## PdRe2O8 (P-4), at 300 K
ML-r²SCAN results
lattice thermal conductivity κ_l in the absence of isotopic disorder: 1.72 W/mK

## tetragonal BiLa₂ (I4/mmm)
ML-r2SCAN+rVV10 results
α_V/3 at 300 K: 11.7 ppm/°C